Surrogate-model predictions

At the ML-HSE06 level, the S vacancy beside Zn replacing a Mo atom in molybdenite (MoS2) (P63/mmc) (remark: shallow levels aren't counted) shows a ε(-1/-2) referenced to the valence band edge of 0.96 eV.